| crystal | symmetry | system | method | remark | formation energy with Fermi level at valence band top (charge -1) [eV] |
|---|---|---|---|---|---|
| MnSiO3 | R-3 | V_{Mn}, optimal growth conditions for forming the defect | ML-r2SCAN with HSE06 band edges | further charges may be stable | 3.71 |
| ZnAs2O4 | P21/c | F on O's site, in the growth that favours it most | ML-r2SCAN+rVV10 with HSE06 band edges | further charges may be stable | 4.98 |
| LaInGeS4 | P2_1 | F_{S}, optimal growth conditions for forming the defect | ML-r2SCAN+rVV10 with HSE06 band edges | further charges may be stable | 2.18 |
| M-fergusonite SmTaO4 | - | Ti_{Ta}, optimal growth conditions for forming the defect | ML-r2SCAN with HSE06 band edges | further charges may be stable | 2.60 |
| RbRa2Ta2F15 | P1 | F_{i}, optimal growth conditions for forming the defect | ML-r2SCAN with HSE06 band edges | further charges may be stable | 4.10 |
| BaZn(BO3)F | P-6 | Si_{B}, optimal growth conditions for forming the defect | ML-r2SCAN with HSE06 band edges | further charges may be stable | 6.62 |
| MgP2O6 | C2/c | N_{O}, optimal growth conditions for forming the defect | ML-r2SCAN with HSE06 band edges | further charges may be stable | 4.89 |
| CuCSe2 | Pna21 | Mg on Cu's site, in the growth that favours it most | ML-r2SCAN with HSE06 band edges | further charges may be stable | 3.25 |
| LiAlTe2 | I-42d | As_{Te}, optimal growth conditions for forming the defect | ML-r2SCAN+rVV10 with HSE06 band edges | further charges may be stable | 2.20 |
| K4La3YS8 | R-3m | La vacancy, in the growth that favours it most | ML-r2SCAN+rVV10 with HSE06 band edges | further charges may be stable | 4.56 |
| CaAgSb | Pnma | H_{i}, optimal growth conditions for forming the defect | ML-r2SCAN with HSE06 band edges | further charges may be stable | 1.42 |
| SrGaTaO5 | C2/c | Au_{Sr}, optimal growth conditions for forming the defect | ML-r2SCAN with HSE06 band edges | further charges may be stable | 4.74 |
| LaSe2 | Pnma | N_{Se}, optimal growth conditions for forming the defect | ML-r2SCAN with HSE06 band edges | further charges may be stable | 3.86 |
| CsAuPuS3 | Cmcm | V_{S}, optimal growth conditions for forming the defect | ML-r2SCAN with HSE06 band edges | further charges may be stable | 2.55 |
| K2WO3 | P-3 | V_{O}, optimal growth conditions for forming the defect | ML-r2SCAN with HSE06 band edges | further charges may be stable | 4.51 |
| ScPSe2 | P21/c | Sc vacancy, in the growth that favours it most | ML-r2SCAN with HSE06 band edges | further charges may be stable | 2.21 |
| La2NI3 | Cmme | Zr on La's site, in the growth that favours it most | ML-r2SCAN with HSE06 band edges | further charges may be stable | 4.58 |
| AgMg2InSe4 | Cm | Co_{Mg}, optimal growth conditions for forming the defect | ML-r2SCAN+rVV10 with HSE06 band edges | further charges may be stable | 1.67 |
| ordered CdTe0.75Se0.25 | R3m | F_{Te}, optimal growth conditions for forming the defect | ML-r2SCAN+rVV10 with HSE06 band edges | further charges may be stable | 2.54 |
| Ba3Si2As4 | C2/c | H_{i}, optimal growth conditions for forming the defect | ML-r2SCAN+rVV10 with HSE06 band edges | further charges may be stable | 2.26 |
| BaNdGaO4 | P212121 | interstitial H, in the growth that favours it most | ML-r2SCAN with HSE06 band edges | further charges may be stable | 5.30 |
| Ba2Si3O8 | P2_1 | As_{Si}, optimal growth conditions for forming the defect | ML-r2SCAN with HSE06 band edges | further charges may be stable | 5.22 |
| Sr6SeS5 | C2/m | Ni_{Sr}, optimal growth conditions for forming the defect | ML-r2SCAN+rVV10 with HSE06 band edges | further charges may be stable | 3.91 |
| LaCuO2 | R-3m | Co on Cu's site, in the growth that favours it most | ML-r2SCAN with HSE06 band edges | further charges may be stable | 4.31 |